Predictions of a model fitted to DFT for materials that may not exist (not calculations)

ML-r2SCAN+U gives La2FeCrO6 (space group P21/c) (at 300 K) a κL,c of 5.2 W/(m K).

ML-r2SCAN predicts that F4K2Mg (space group I4/mmm) (at a temperature of 300 K) has a κL,c of 2.81 W/(m K).

ML-r2SCAN+rVV10 predicts that GdO2 (space group P-1) (at a temperature of 300 K) has a κL,c of 3.47 W/(m K).

ML-r2SCAN+rVV10 predicts that RbYbSe2 (space group P63/mmc) (at 300 K) has a κL,c of 2.05 W/(m K).

ML-r2SCAN predicts that CaTe5Zn4 (space group P-4n2) (at a temperature of 300 K) has a κL,c of 2.17 W/(m K).

ML-r2SCAN gives InLaO6Sr3 (space group R-3c) (at a temperature of 300 K) a κL,c of 3.9 W/(m K).

ML-r2SCAN+U predicts that manganese carbonate (MnCO3) (space group R-3c) (at a temperature of 300 K) has a κL,c of 6.2 W/(m K).

ML-r2SCAN+rVV10 predicts that BiInS3 (space group R3m) (at 300 K) has a κL,c of 0.89 W/(m K).

ML-r2SCAN predicts that Ge2La6NiSe14 (space group P3) (at a temperature of 300 K) has a κL,c of 1.35 W/(m K).

ML-r2SCAN gives strontium pyrophosphate (Sr2P2O7) (space group Imma) (at a temperature of 300 K) a κL,c of 1.51 W/(m K).

ML-r2SCAN+U predicts that CdCr4GaLa6Mn3O22 (space group R3) (at a temperature of 300 K) has a κL,c of 2.95 W/(m K).

ML-r2SCAN gives Bi2Hg2O5 (space group P42/m) (at a temperature of 300 K) a κL,c of 1.96 W/(m K).

ML-r2SCAN gives Ba2Nb2O7 (space group P-1) (at 300 K) a κL,c of 1.16 W/(m K).

ML-r2SCAN gives AgAl4InPbS13 (space group Pnma) (at a temperature of 300 K) a κL,c of 0.82 W/(m K).

ML-r2SCAN+rVV10 gives Be2Fe3MnSiTe7 (space group Cc) (at a temperature of 300 K) a κL,c of 6.5 W/(m K).

ML-r2SCAN+U predicts that Mg2Zn4Fe5O13 (space group Cc) (at 300 K) has a κL,c of 11.4 W/(m K).